| Compound | Symmetry | System | Theory | Surface formation energy [J/m^2] |
|---|---|---|---|---|
| Pt3La2Si | P4_332 | (110) surface plane | ML-r2SCAN meta-GGA | 1.09 |
| CdSrTeS | R3m | (11-26) surface plane | ML-r²SCAN+rVV10 | 0.55 |
| LuCsO2 | P6_3/mmc | (0001) surface plane | ML-r2SCAN meta-GGA | 0.47 |
| NbGa7Fe16 | Pmma | (100) surface | ML-r²SCAN+rVV10 | 2.16 |